CuZn(110) on ZrO2(001) (tetragonal zirconia structure) by ML-r2SCAN+rVV10 with HSE06 band edges → electron barrier 1.11 eV
BaAu2Te2 [#141] by ML-r2SCAN+rVV10 (remark: without LO-TO splitting) → highest zone-center phonon 197 cm⁻¹
MgZn2Fe [#38] by ML-DFT (r2SCAN) → phonon-limited resistivity at 300 K 27.1 μΩ cm
SiBCAsH3Cl5 [#11] by ML-hybrid DFT (HSE06) → predicted band gap 4.83 eV
tetragonal RuIn3(101) contacted by cubic Co2MnSi(110) by ML-r2SCAN+rVV10 with HSE06 band edges (remark: this method failed a lab check) → electron barrier 0.18 eV
CsLi2PSe4 [#8], neutral vacant Se site (VSe), Se-rich by ML-r2SCAN+rVV10 → formation energy 1.10 eV
HfSn7O16 [Immm], O migration by the vacancy mechanism, charge: -2, path: the easiest by ML-r2SCAN on a learned potential's paths → migration barrier 1.29 eV
Cd2Zn2TeSe3 [#166], Co at the Zn position (CoZn) by ML-r2SCAN with HSE06 band edges (remark: further charges may be stable) → transition level above valence band (0/-1) 1.05 eV